Estimates only: a machine-learned model predicted what each named method would give, and no value below is a calculation or measurement. Some random noise has been added.

The ML-predicted DFT (r2SCAN) result for the dopant segregation energy of arsenic substituting for Si at an interface site in the CaO/Si(001) stack (remark: an idealized interface; a learned potential made the glass) is -0.6 eV.
At the ML-predicted r2SCAN+rVV10 level, the work of separation (relaxed, with the impurity staying on whichever surface gives the lower energy) for an overlayer of Pt(001) on Li-terminated LiAlO$_{2}$(101) with 2.4 atoms/nm² of nitrogen at the buried interface (remark: this method failed a lab check: a work of adhesion's change between two substrates) is 0.9 J m⁻².
The ML-predicted DFT (r2SCAN) value of the work of separation (relaxed separated slabs minus the joined interface, per unit area, with the impurity on its preferred side) for CuPd(110) on VN(001) with oxygen at a coverage of 0.42 ML between them (remark: not checked against measurements) is 0.7 J m⁻².
The predicted binding energy (positive if they attract) (between neutral defects) for a Br–F defect pair (Br_O–F_i) in cubic Sc2O3 (Ia-3), using ML-predicted hybrid DFT (HSE06), is 3.6 eV.
Note on the Pd(111)/Y$_{2}$SiO$_{5}$(001) stack with an amount of manganese equivalent to 0.27 ML between the layers (remark: this method failed a lab check: a work of adhesion's change between two substrates): relaxed separation work (lower of the values for leaving the impurity on the film or on the substrate) with ML-predicted r2SCAN+rVV10 is 2.41 J m⁻².
Method: ML-predicted DFT (r2SCAN); property: relaxed work of separation (cost per unit area of detaching the film, with the impurity on the more favourable face); structure: TiO2-terminated SrTiO$_{3}$(001) coated with Mo(110), with 3.3 atoms/nm² of hydrogen at the boundary (remark: not checked against measurements); value: 1.25 J m⁻².
For the binding energy for neutral pair from neutral constituents (positive if bound) of a nearest-neighbor N_P–Si_P pair in zinc-blende gallium phosphide (F-43m), ML-predicted hybrid DFT (HSE06) yields about 0.5 eV.
Our ML-predicted hybrid DFT (HSE06) estimate of the E$_{b}$ (energy released on pairing) for neutral pair from neutral constituents for a pair made of tungsten on the silicon site and a copper interstitial in sinoite (disilicon dinitride oxide) is about 3.87 eV.
In the ML-predicted DFT (r2SCAN) description of the NiGe (MnP type)/Si(111) heterointerface hosting zinc on a host lattice site (remark: an idealized interface), the segregation energy (minimum dopant energy over interface sites minus its energy within the semiconductor) is about -1.9 eV.
For reference, the ML-predicted DFT (r2SCAN) bulk-to-interface transfer energy (dopant energy at the best interface site minus that in the semiconductor) for substitutional phosphorus at the Si(111) face beneath a layer of Rh (remark: an idealized interface) is -1.29 eV.
In ML-predicted DFT (r2SCAN), the interface segregation energy associated with germanium substituting for Si at the plane of contact between ScZn and Si(001) (remark: an idealized interface) is about -0.1 eV.
Using ML-predicted DFT (r2SCAN), we find that the relaxed film-substrate work of separation for the interface between Rh(001) and MgGa$_{2}$O$_{4}$(001) containing 0.20 ML of chlorine (remark: not checked against measurements) is 0.0 J m⁻².
The relaxed work of separation for a film of Rh(001) on corundum-structured Ga$_{2}$O$_{3}$(11$\bar{2}$0) with sulfur at 2/3 monolayer coverage at the interface (remark: not checked against measurements), according to ML-predicted DFT (r2SCAN), is 0.02 J m⁻².
Within the ML-predicted DFT (r2SCAN) approximation, the solute segregation energy (energy with the dopant at its preferred interface site less that with it in the semiconductor) for the Lu$_{0.8}$Ti$_{0.2}$O$_{1.6}$/Si(001) heterointerface hosting the copper interstitial (remark: an idealized interface; a learned potential made the glass) takes the value -0.7 eV.
Entry for an extra vanadium atom between lattice sites at the junction of Hf$_{5}$Ge$_{3}$ (Mn5Si3 type) and Si(111) (remark: an idealized interface): ML-predicted DFT (r2SCAN) segregation energy (final minus initial energy as the dopant leaves the semiconductor interior for the best interface site) = -2.5 eV.
